Estimated by a model fitted to DFT

Calculations on Ca₂Si(100) deposited on TiPtSn(110) with ML-r2SCAN+rVV10 yield a work of separation per unit area of 1.61 J m⁻².
Calculations on TaSi₂(101̄0) deposited on Al(111) with ML-r2SCAN+rVV10 yield a work of separation per unit area of 2.85 J m⁻².